Predictions of a model fitted to DFT for real and hypothetical materials (not simulated directly).

[ML-r²SCAN with HSE06 band edges] Lu3Al5O12 [Ia-3d], Al antisite on the Lu site (Al_Lu) (remark: further charges may be stable): (+/0) defect level above the top of the valence band = 1.1 eV
[ML-DD-RSH-CAM] Bi2Si3O9 [P63/m], W on the Bi site (W_Bi) (remark: further charges may be stable): (+/0) defect level above the top of the valence band = 4.0 eV
[ML-r²SCAN with HSE06 band edges] ordered ZnTe0.5S0.5 [P-4m2], interstitial S (S_i) (remark: further charges may be stable): (+/0) defect level above the top of the valence band = 0.1 eV
[ML-hybrid DFT (HSE06)] FeMgAsO4 [Cmcm], Zn on the Fe site (Zn_Fe) (remark: further charges may be stable): (+/0) defect level above the top of the valence band = 0.7 eV
[ML-hybrid DFT (HSE06)] HfS3 [Cmcm], F on the S site (F_S) (remark: further charges may be stable): (+/0) defect level above the top of the valence band = 1.6 eV
[ML-hybrid DFT (HSE06)] Cs2BeSnTe4 [Fddd], Ba on the Be site (Ba_Be) (remark: further charges may be stable): (+/0) defect level above the top of the valence band = 0.1 eV
[ML-r²SCAN with HSE06 band edges] Ca2PdO4 [Pbam], La on the Ca site (La_Ca) (remark: further charges may be stable): (+/0) defect level above the top of the valence band = 1.7 eV
[ML-hybrid DFT (HSE06)] CuIn2PSe2 [I-4m2], In on Cu's site (remark: further charges may be stable): (+/0) defect level above the top of the valence band = 0.8 eV
[ML-r²SCAN with HSE06 band edges] SrSi7P10 [P1], Hf on Sr's site (remark: further charges may be stable): (+/0) defect level above the top of the valence band = 1.1 eV
[ML-DD-RSH-CAM] PtS2 [R-3m], H interstitial (H_i) (remark: further charges may be stable): (+/0) defect level above the top of the valence band = 1.3 eV
[ML-DD-RSH-CAM] SiC [F-43m], P on the C site (P_C) (remark: further charges may be stable): (+/0) defect level above the top of the valence band = 2.4 eV
[ML-hybrid DFT (HSE06)] Zn3P2S8 [P-3m1], S on P's site (remark: further charges may be stable): (+/0) defect level above the top of the valence band = 1.2 eV
[ML-hybrid DFT (HSE06)] Ga4SiO8 [C2/m], Sn on the Ga site (Sn_Ga) (remark: further charges may be stable): (+/0) defect level above the top of the valence band = 4.4 eV
[ML-hybrid DFT (HSE06)] ordered Mg0.25Zn0.75Te [P-43m], Mg monovacancy (V_Mg) (remark: further charges may be stable): (+/0) defect level above the top of the valence band = 0.1 eV
[ML-DD-RSH-CAM] V2O5 [Pmmn], S on O's site (remark: further charges may be stable): (+/0) defect level above the top of the valence band = 3.0 eV
[ML-hybrid DFT (HSE06)] HfO2 [P21/c], Nb on the Hf site (Nb_Hf) (remark: further charges may be stable): (+/0) defect level above the top of the valence band = 3.6 eV
[ML-hybrid DFT (HSE06)] La3CuGeSe7 [P63], Al on La's site (remark: further charges may be stable): (+/0) defect level above the top of the valence band = 0.1 eV
[ML-r²SCAN with HSE06 band edges] Al2SnO5 [P-4], F on O's site (remark: further charges may be stable): (+/0) defect level above the top of the valence band = 4.1 eV
[ML-DD-RSH-CAM] Li4Ta3NbO12 [R3], W on the Nb site (W_Nb) (remark: further charges may be stable): (+/0) defect level above the top of the valence band = 4.6 eV
[ML-r²SCAN+rVV10 with HSE06 band edges] Sb2Te5As6S7 [P21], interstitial S (S_i) (remark: further charges may be stable): (+/0) defect level above the top of the valence band = 0.3 eV
[ML-r²SCAN with HSE06 band edges] Lu2TeSO [P21], Te antisite on the Lu site (Te_Lu) (remark: further charges may be stable): (+/0) defect level above the top of the valence band = 0.9 eV
[ML-hybrid DFT (HSE06)] tin(II) sulfide (SnS) [Pnma, No. 62], neodymium dopant on a tin site (remark: further charges may be stable; 4f levels left out): (+/0) defect level above the top of the valence band = 1.2 eV
[ML-r²SCAN+rVV10 with HSE06 band edges] GaSb [F-43m], Si on Ga's site (remark: further charges may be stable): (+/0) defect level above the top of the valence band = 0.9 eV
[ML-hybrid DFT (HSE06)] Rh2O3 [Pbcn], Fe on Rh's site (remark: further charges may be stable): (+/0) defect level above the top of the valence band = 0.1 eV
[ML-hybrid DFT (HSE06)] InGaSb2Se6 [R3c], Se antisite on the Sb site (Se_Sb) (remark: further charges may be stable): (+/0) defect level above the top of the valence band = 0.5 eV
[ML-hybrid DFT (HSE06)] CuNi3O4 [Cmmm], N on the O site (N_O) (remark: further charges may be stable): (+/0) defect level above the top of the valence band = 0.2 eV
[ML-hybrid DFT (HSE06)] Cs3GaSe3 [R3], interstitial Cs (Cs_i) (remark: further charges may be stable): (+/0) defect level above the top of the valence band = 2.7 eV
[ML-r²SCAN+rVV10 with HSE06 band edges] ordered InSb0.5As0.5 [I-42d], As antisite on the In site (As_In) (remark: further charges may be stable): (+/0) defect level above the top of the valence band = 0.3 eV
[ML-r²SCAN+rVV10 with HSE06 band edges] CuCdZnAlTe4 [I-4], Te monovacancy (V_Te) (remark: further charges may be stable): (+/0) defect level above the top of the valence band = 0.5 eV
[ML-hybrid DFT (HSE06)] H2Si2O3 [R-3m], O monovacancy (V_O) (remark: further charges may be stable): (+/0) defect level above the top of the valence band = 2.5 eV
[ML-DD-RSH-CAM] AgGa2PSe2 [I-4m2], P on Se's site (remark: further charges may be stable): (+/0) defect level above the top of the valence band = 0.1 eV
[ML-hybrid DFT (HSE06)] Cu2HfTe3 [C2/m], F on the Te site (F_Te) (remark: further charges may be stable): (+/0) defect level above the top of the valence band = 0.5 eV